Surrogate-model predictions

- rhombohedral perovskite LaAlO3, Ca occupying one Al site immediately neighbouring the Be interstitial: ML-HSE06 (remark: shallow levels aren't counted) +3/+2 level, VBM-referenced 0.16 eV
- α-quartz SiO2 [P3221], K_i-Na_i pair: estimated HSE06 (remark: shallow levels aren't counted) +2/0 level relative to the VBM 5.13 eV
- m-HfO2, interstitial Co next to a N interstitial: surrogate HSE06 (remark: shallow levels aren't counted) ε(+1/0) above the valence band maximum 3.1 eV
- Si2N2O [Cmc21], nearest-neighbor pair of a Sc_Si substitution and a Mo_Si substitution: ML-estimated HSE06 (remark: shallow levels aren't counted) position of the +1/0 level above the VBM 2.17 eV
- Hf0.5Zr0.5O2 in hafnia's polar orthorhombic form, with Hf and Zr in alternate (001) planes, W substituting for Hf directly beside the Li_Hf substitutional defect: ML-HSE06 (remark: shallow levels aren't counted) transition level for +2/+1 relative to the VBM 0.88 eV
- tetragonal rutile SnO2, extra Co atom between lattice sites as a nearest neighbour of the Ga-on-Sn substitution: ML-HSE06 (remark: shallow levels aren't counted) +2/+1 charge-state transition energy above the VBM 0.96 eV
- hexagonal GaN, S_N substitution paired with interstitial beryllium: surrogate HSE06 (remark: shallow levels aren't counted) location of ε(+3/+1) above the valence band edge 2.82 eV
- monoclinic ZrO2, P_O-Sc_Zr complex: estimated HSE06 (remark: shallow levels aren't counted) energy of the +1/-2 transition above the valence band top 2.83 eV
- cubic diamond (C), Mg on the C sublattice as a nearest neighbour of a single Pd atom replacing C: ML-predicted HSE06 (remark: shallow levels aren't counted) transition level for +1/0 relative to the VBM 1.08 eV
- α-Al2O3 [R-3c], As on Al's site next to Cl on O's site: ML-predicted HSE06 (remark: shallow levels aren't counted) (-2/-3) level measured from the valence band maximum 7.81 eV
- bixbyite Sc2O3, F on O's site next to interstitial Co: estimated HSE06 (remark: shallow levels aren't counted) E(0/-1) − E_VBM 5.25 eV
- ZnTe (zinc telluride) [F-43m], vanadium interstitial paired with zinc-site sodium: surrogate HSE06 (remark: shallow levels aren't counted) (0/−) CTL above the VBM 2.17 eV